In place of calculations or measurements, all entries below give a machine-learned model's estimate of what the named method would yield. Some random noise has been added.

System: substitutional antimony in the interfacial region of a-Y2O3/silicon(001) (remark: an idealized interface; a learned potential made the glass); functional: surrogate r2SCAN; segregation energy: about 0.09 eV.
For interstitial palladium at the silicon(111) face beneath a layer of iridium (remark: an idealized interface), surrogate r2SCAN gives the dopant segregation energy as -1.57 eV.
Within the surrogate HSE06 approximation, the binding energy (positive if they attract) (between neutral defects) for V_O-As_O in tetragonal O₃SrTi takes the value 3.50 eV.
The surrogate r2SCAN functional places the energy of segregation (dopant at the optimal interface site minus dopant in the semiconductor) for the Hf_i defect at the interface between IrGe and SiGe(110) (remark: an idealized interface) at -3.3 eV.
Question: For a complex of an interstitial F atom and an interstitial vanadium atom in α-germanium, what is the binding energy (positive if they attract) (between neutral defects) in surrogate HSE06? Answer: 1.51 eV.
Estimated binding energy (positive if bound) for neutral pair from neutral constituents for a defect pair of a substitutional Zr impurity and the Au interstitial in diamond-cubic germanium (Fd-3m, No. 227) (surrogate HSE06): 2.8 eV.
Result for an extra carbon atom between lattice sites at the interface of silicon(111) with an overlayer of VCoSi (remark: an idealized interface), surrogate r2SCAN level, segregation energy (negative when the best interface site is more stable than a site inside the semiconductor): -1.9 eV.
The surrogate HSE06 functional places the pairing energy (neutral defects, positive if bound) for Cd on Si's site next to Ta on Si's site in zinc-blende SiGe (F-43m, an ordered alloy) at 1.45 eV.
The surrogate HSE06 result for the E_b (energy cost of separating the pair) for neutral pair from neutral constituents of a defect pair of a copper-on-silicon substitution and a boron-on-silicon substitution in zincblende Si0.5Ge0.5 (compositionally ordered alloy) is 0.22 eV.
Note that the surrogate r2SCAN segregation energy (energy change on moving the dopant from inside the semiconductor to its most stable interface site) for an interface between PdSn and silicon(111) containing scandium at an interstitial site (remark: an idealized interface) is -2.5 eV.
The surrogate HSE06 number for the binding energy (positive if they attract) (between neutral defects) of the (B_i–Zn_Sn) defect complex in cassiterite (SnO2) is 4.7 eV.
Surrogate r2SCAN+rVV10 relaxed separation energy per unit area for the gold(111)/lanthanum oxide (0001) boundary decorated with 9.6 atoms/nm² of nitrogen (remark: this method failed a lab check: a work of adhesion's change between two substrates): 0.5 J m⁻².
With surrogate HSE06, the attachment energy (one extra neutral interstitial joining a neutral cluster, positive if bound) for a dopant-vacancy complex of composition C3V in diamond-cubic germanium with the carbon interstitial attached is 4.9 eV.
